Neural-network predictions.

crystal	symmetry	functional	result
Ca₅Ga₁₅Si₆As₁₀Pt₄	Immm, no. 71	ML-r2SCAN meta-GGA	interband part of Im ε(ω) at a photon energy of 0.75 eV 13.5
Mn₃C₁₀N₇F₆	I4̄3m, no. 217	ML-r2SCAN+rVV10 shifted to the HSE06 gap	long-wavelength index of refraction 1.62
Zn₂Au₆Si	C2/m, no. 12	ML-r2SCAN meta-GGA	reflectivity (550 nm) 71.8 %
Mg₂Ir₃Sc₂	I4/mmm, no. 139	ML-r2SCAN meta-GGA	mass per unit volume 10.0 g/cm³